Machine-learning estimates, not calculations

According to ML-HSE06, I migration by the interstitial mechanism in Y2O3 (space group Ia-3) (bixbyite, charge -1) has a migration energy of 1.53 eV.
According to ML-predicted r2SCAN, Si-site Al with an adjacent Si vacancy in fluorite-type NiSi2 has a rate-limiting migration barrier of 1.8 eV.
According to ML-r2SCAN, interstitial Ag atoms in charge state +1 in Cu2O (space group Pn-3m) (cuprite) has a long-range migration barrier of 0.29 eV.
According to ML-HSE06, Y on the Ti site paired with a Ti vacancy in the -5 charge state in anatase TiO2 has a diffusion barrier of 2.47 eV.
According to ML-predicted r2SCAN, the Zr_Be-V_Be pair, q = 0 in BeO (wurtzite) has an activation energy for migration of 2.97 eV.
At the estimated r2SCAN level, W interstitial [+2] in InGaZnO4 (ordered crystalline) shows a migration barrier of 1.22 eV.
At the ML-predicted r2SCAN level, mobile interstitial He in the 0 charge state in tetragonal ZrO2 shows a kinetic barrier to long-range diffusion of 1.3 eV.
At the estimated r2SCAN level, Mo(i) carrying total charge +3 in Ga2O3 (space group C2/m) (β-phase) shows a migration energy of 1.41 eV.
At the estimated HSE06 level, mobile interstitial Mo with charge +6 in θ-Al2O3 shows a diffusion barrier of 2.7 eV.
According to ML-estimated r2SCAN, C_int^+2 in ZnTe (space group F-43m) (zinc-blende) has a rate-limiting migration barrier of 0.72 eV.
At the ML-r2SCAN level, interstitial Co [+2] in GeO2 (space group P42/mnm) (rutile) shows an energy barrier for diffusion (excluding formation) of 0.42 eV.
According to ML-estimated r2SCAN, interstitial Br atoms in charge state +3 in LaAlO3 (space group R-3c) (rhombohedral) has a migration barrier of 2.18 eV.
According to surrogate r2SCAN, Mn interstitial, q = +2 in C (space group Fd-3m) (diamond-cubic) has a migration enthalpy of 1.98 eV.
At the ML-predicted r2SCAN level, Fe migration by the interstitial mechanism in GaAs (space group F-43m) (zinc-blende, charge 0) shows a migration energy of 0.54 eV.
According to estimated r2SCAN, He(i)(+2) in AlN (space group P63mc) (wurtzite) has an energy barrier for diffusion (excluding formation) of 1.58 eV.
At the estimated HSE06 level, Lu on the Mg site paired with a Mg vacancy carrying total charge -1 in rock-salt MgO shows a hopping barrier for long-range diffusion of 2.99 eV.
According to ML-estimated r2SCAN, the +2 state of vacancy-assisted Te on O sites (with V_O) in polar orthorhombic HfO2 has a rate-limiting migration barrier of 2.33 eV.
At the ML-estimated r2SCAN level, As_O with a neighbouring V_O with charge -1 in Y3Al5O12 (space group Ia-3d) (garnet) shows a migration barrier of 3.63 eV.
At the ML-predicted r2SCAN level, Pd on Pt moving with a neighbouring V_Pt in fcc Pt shows an energy barrier for diffusion (excluding formation) of 1.33 eV.
At the ML-estimated r2SCAN level, Ni hopping via vacancies in SiC (space group F-43m) (3C, on Si's site, paired with a vacancy of Si, charge -1) shows a rate-limiting migration barrier of 3.74 eV.
At the ML-estimated HSE06 level, C(O) diffusing via V(O) in the -2 charge state in Sc2O3 (space group Ia-3) (bixbyite) shows a migration barrier of 3 eV.
At the estimated r2SCAN level, the +1 state of Mo atom at an interstitial site in BAs (zinc-blende) shows an energy barrier for diffusion (excluding formation) of 2.56 eV.
At the surrogate HSE06 level, the Hf interstitial in the +2 charge state in LiTaO3 (rhombohedral) shows a migration barrier of 1.92 eV.
According to ML-predicted HSE06, vacancy-mediated Se_Ge (V_Ge partner) [-1] in Ge (diamond-cubic) has a migration barrier of 1.25 eV.